Neural-network predictions for real and hypothetical materials (not first-principles results)

When TbP5O14 (space group P2_1/c) (for T = 300 K) is calculated with ML-r2SCAN meta-GGA, the lattice thermal conductivity without isotope scattering is 1.5 W m-1 K-1.

When the C(Sn) defect in BaSn2O3 (space group C2/c) is calculated with ML-HSE06 hybrid DFT (remark: further charges may be stable), the donor level (0/+1) above E_v is 0.5 eV.